Output of a DFT surrogate for possibly hypothetical materials (not calculations).

1. amorphous Ge28Sb17Si10Te45: ML-r²SCAN with HSE06's shift (remark: a learned potential made the glass; this method failed a lab check) predicted Tauc gap energy ET 0.55 eV